Rough figures, taken from calculations and perturbed at random.

Going by approximate r2SCAN, the dopant–vacancy binding energy (positive for a bound pair) for In migration by the vacancy mechanism in Cu (Fm-3m, fcc, on Cu's site, paired with a vacancy of Cu) should be about 0.3 eV.
Property: dopant–vacancy binding energy (positive for a bound pair); system: Ti migration by the vacancy mechanism in Rh (Fm-3m, fcc, on Rh's site, paired with a vacancy of Rh); approximate r2SCAN value: 0.00 eV.
Turning to Ru migration by the vacancy mechanism in Au (Fm-3m, fcc, on Au's site, paired with a vacancy of Au), the approximate r2SCAN dopant–vacancy binding energy (positive for a bound pair) amounts to 0.01 eV.
Within the approximate r2SCAN approximation, the dopant–vacancy binding energy (positive for a bound pair) for vacancy-mediated Re diffusion on the Pt sublattice in Pt takes the value about 0.08 eV.
For reference, the approximate r2SCAN dopant–vacancy binding energy (positive for a bound pair) for vacancy-mediated Ru diffusion on the Ag sublattice in Ag is -0.02 eV.
As for Sn migration by the vacancy mechanism in Ru (P63/mmc, hcp, on Ru's site, paired with a vacancy of Ru), the dopant–vacancy binding energy (positive for a bound pair) with approximate r2SCAN comes out at 0.60 eV.
Checked the approximate r2SCAN dopant–vacancy binding energy (positive for a bound pair) for vacancy-mediated Ru diffusion on the Mo sublattice in Mo and got about 0.39 eV.
The short answer is that the approximate r2SCAN dopant–vacancy binding energy (positive for a bound pair) for Si migration by the vacancy mechanism in Ni (Fm-3m, fcc, on Ni's site, paired with a vacancy of Ni) is 0.17 eV.
Approximate r2SCAN puts the dopant–vacancy binding energy (positive for a bound pair) for vacancy-mediated Al diffusion on the Au sublattice in Au at 0.12 eV.
For a system consisting of vacancy-mediated Ru diffusion on the Cu sublattice in Cu, the approximate r2SCAN dopant–vacancy binding energy (positive for a bound pair) is about -0.01 eV.
The approximate r2SCAN data give the dopant–vacancy binding energy (positive for a bound pair) for vacancy-mediated W diffusion on the Cu sublattice in Cu as about -0.02 eV.
Approximate r2SCAN predicts the dopant–vacancy binding energy (positive for a bound pair) for vacancy-mediated Ga diffusion on the Au sublattice in Au to be 0.16 eV.
Estimated dopant–vacancy binding energy (positive for a bound pair) for vacancy-mediated In diffusion on the Ti sublattice in hcp Ti (approximate r2SCAN): 0.14 eV.
Checked the approximate r2SCAN dopant–vacancy binding energy (positive for a bound pair) for vacancy-mediated Mo diffusion on the Au sublattice in Au and got about 0.11 eV.
Property: dopant–vacancy binding energy (positive for a bound pair); system: Zr migration by the vacancy mechanism in Ag (Fm-3m, fcc, on Ag's site, paired with a vacancy of Ag); approximate r2SCAN value: about 0.0 eV.
Note on vacancy-mediated vanadium diffusion on the Ni sublattice in Ni: dopant–vacancy binding energy (positive for a bound pair) with approximate r2SCAN is about -0.02 eV.
For vacancy-mediated Zn diffusion on the Cu sublattice in Cu, approximate r2SCAN gives the dopant–vacancy binding energy (positive for a bound pair) as 0.05 eV.
